Surrogate-model predictions

With estimated HSE06, we obtain for an Al atom occupying a Hf site paired with a missing Hf atom in monoclinic HfO2 (remark: shallow levels aren't counted) a -3/-5 level relative to the VBM of 2.46 eV.